Machine-learning estimates, not calculations

orthorhombic AlInN2(100) [wurtzite (11-20)]/cubic TiNiSn(110) interface by ML-predicted r2SCAN+rVV10 → work of separation 2.5 J/m²
cubic LaCd(100)/orthorhombic HfSi(001) interface by ML-predicted r2SCAN+rVV10 → work of separation 2.2 J/m²
Pm-3m Pd3Sn(100) on R-3m RbYS2(11-20) by ML-predicted r2SCAN+rVV10 (remark: this method failed a lab check: work of separation) → work of separation 1.4 J/m²
Au(111) on a W5Si3(101) substrate by ML-predicted r2SCAN+rVV10 (remark: this method has passed no lab check, and failed one on pairs that react) → work of separation 2.8 J/m²
cubic ZrRh3(100)/tetragonal KAlF4(001) interface by ML-predicted r2SCAN+rVV10 (remark: this method failed a lab check: work of separation) → work of separation 0.2 J/m²
rhombohedral HgIn(01-12)/body-centered cubic Mo(110) interface by ML-predicted r2SCAN+rVV10 → work of separation 2.7 J/m²
orthorhombic NiGe(001)/orthorhombic FeP2(010) interface by ML-predicted r2SCAN+rVV10 (remark: this method failed a lab check: work of separation) → work of separation 2.2 J/m²
cubic TiN(100)/C49 HfGe2(010) interface by ML-predicted r2SCAN+rVV10 → work of separation 1.6 J/m²
rhombohedral Ni3S2(10-11)/tetragonal CdGeAs2(100) interface by ML-predicted r2SCAN+rVV10 (remark: this method failed a lab check: work of separation) → work of separation 1.2 J/m²
cubic YNiBi(110)/cubic CdTe(100) interface by ML-predicted r2SCAN+rVV10 → work of separation 1 J/m²
hexagonal HfB2(11-20)/rhombohedral Fe2O3(01-12) interface by ML-predicted r2SCAN+rVV10 (remark: this method failed a lab check: work of separation) → work of separation 2.4 J/m²
orthorhombic WTe2(001)/monoclinic V2O5(001) interface by ML-predicted r2SCAN+rVV10 (remark: this method failed a lab check: work of separation) → work of separation 0.3 J/m²